Estimated by a model fitted to DFT

At the ML-estimated r²SCAN+rVV10 level, a film of fcc Pt (110) on tetragonal Mo5Ge3 (110) shows an interface separation energy of 4.47 J m-2.
According to ML-estimated r²SCAN+rVV10, a film of γ′-Cu3Al (100) on rhombohedral NaScO2 (0001) (remark: this method failed a lab check: work of separation) has an interface separation energy of 0.6 J m-2.
According to ML-estimated r²SCAN+rVV10, I41/amd WB(001) on I-42m V3S(110) has an interface separation energy of 4.18 J m-2.
According to ML-estimated r²SCAN+rVV10, a film of tetragonal Nb5Si3 (100) on cubic HfB12 (100) has an interface separation energy of 4.96 J m-2.
According to ML-estimated r²SCAN+rVV10, P63/mmc Tb(10-10) on Fm-3m Ca(110) has an interface separation energy of 1.29 J m-2.
According to ML-estimated r²SCAN+rVV10, a film of monoclinic NbAs2 (20-1) on fcc Al (111) has an interface separation energy of 1.83 J m-2.
According to ML-estimated r²SCAN+rVV10, a film of orthorhombic Zr2Se (110) on cubic PdCu3 (110) has an interface separation energy of 3.56 J m-2.
At the ML-estimated r²SCAN+rVV10 level, a film of fcc Pt (100) on palmierite-type Ba3V2O8 (01-12) (remark: this method failed a lab check: work of separation) shows an interface separation energy of 0.81 J m-2.
At the ML-estimated r²SCAN+rVV10 level, a film of orthorhombic NiGe (101) on hexagonal C (0001) shows an interface separation energy of 0.39 J m-2.
At the ML-estimated r²SCAN+rVV10 level, a film of L10 MnPt (001) on tetragonal Fe2B (101) shows an interface separation energy of 3.66 J m-2.
At the ML-estimated r²SCAN+rVV10 level, a film of cubic PtSn2 (111) on hexagonal Si3N4 (0001) (remark: this method failed a lab check: work of separation) shows an interface separation energy of 1.94 J m-2.
According to ML-estimated r²SCAN+rVV10, a film of hexagonal NbN (10-12) on orthorhombic Mg2SiO4 (100) (remark: this method failed a lab check: work of separation) has an interface separation energy of 1.9 J m-2.
At the ML-estimated r²SCAN+rVV10 level, a film of cubic K2PdCl6 (110) on orthorhombic Bi2S3 (100) shows an interface separation energy of 0.22 J m-2.
At the ML-estimated r²SCAN+rVV10 level, Pmmn RuB2(110) on I-42d AgInS2(110) (remark: this method failed a lab check: work of separation) shows an interface separation energy of 1.64 J m-2.
At the ML-estimated r²SCAN+rVV10 level, Pbam Ti9Se2(100) on P4/mmm MnIr(110) shows an interface separation energy of 4.53 J m-2.
According to ML-estimated r²SCAN+rVV10, a film of cubic Nb3Sn (110) on cubic Ca (111) has an interface separation energy of 2.01 J m-2.